Estimates for ideal, clean interfaces

formula, functional, remark, work of separation [J/m²]
TiN(001) on TiSi2(010) (C54 structure), surrogate r²SCAN+rVV10, "this method has passed no lab check, and failed one on pairs that react", 1.6